Estimates, from a fitted model

For each compound: ML-estimated forbidden gap [electronvolts]; ML-estimated Debye temperature [kelvin]; ML-estimated microhardness [gigapascals]
Gd4O4Se4Zr [C2/m, No. 12] = 1.22 280 4.54
BiS0.7Se0.3I = 1.39 130 0.77
InK3Nb2S11 = 2.05 220 1.47
Hg3P2Se8 = 1.94 150 1.22
LiLaEuSe3 = 1.95 230 2.01
Ag2H12C3S3I2N6 = 3.55 180 0.92
As2InLiO7 = 4.53 410 5.1
Gd2CdS4 = 2.51 240 2.70